Estimates, from a fitted model

For each compound: ML-estimated forbidden gap [electronvolts]; ML-estimated room-temperature thermal conductivity [W/mK]
Be3In2Si6O18 is 6.82 6.5
tetragonal Cu0.95Ag0.05InTe2 [I-42d] is 0.96 3.37
Li2In1.98Ga0.02SnSe6 is 2.04 1.70
Lu0.16Yb0.84VO4 is 3.74 4.02
CsCo2F7 is 2.55 1.62
F13NaSb2Zn is 5.68 1.64
Ba2Ni0.6Zn0.4TeO6 [C2/m] is 3.42 2.13
Si0.995In0.005Se2 is 1.73 4.54
Ca2Sb2Zn is 0.71 1.44
LaBaAs0.94V0.06O is 0.91 1.52
Al2O15Pd3Se6Ta6 is 1.14 3.05
Zn5.7GaSn0.3O8 is 3.08 9.8
FeCu3Se4O12 is 2.36 2.14
Cd2HgTe3 is 0.67 1.10
CsV0.2BeAs0.8O4 is 3.72 2.43
Fe2O3Sr is 1.27 3.20
K2Nb2O11P2 is 3.70 2.10
Br3Sb13Se17 is 1.25 0.74
NdRbS4Si is 3.58 1.00
AgGa0.3In0.7Se2 is 1.42 0.63
Ni5O30Ta11 is 3.50 4.54
Ge0.1Pb0.9Se0.76S0.24 is 0.31 0.89
CdS0.27Te0.73 is 1.48 2.07
Bi0.8Sb1.2O3 is 2.93 1.50
SbSi2 is 0.63 15.0
Sr1.2Cr0.8CN2Cl2 [C2/m] is 2.63 1.85
Sc0.09Al0.91N is 5.65 12.1
Sr0.9978Ca0.0022Se is 3.97 7.5
Ca3CuSe12Y2 is 1.37 1.04
Mn2Na2O7Pd is 1.16 3.59
monoclinic CdCs2Sn3Te8 [P21/c] is 1.18 0.402
Si0.9Sn0.1 is 0.88 21.8